crystal & symmetry & method & result \\
\hline
Y$_2$Mo$_2$O$_7$ pyrochlore & - & ML-DFT-r2SCAN & maximum local magnetic moment 1.13 Bohr magnetons \\
Hf$_3$W$_{12}$TiC$_{24}$ & No. 162 & ML-DFT-PBEsol & net spin moment 0.000 μ_B/atom \\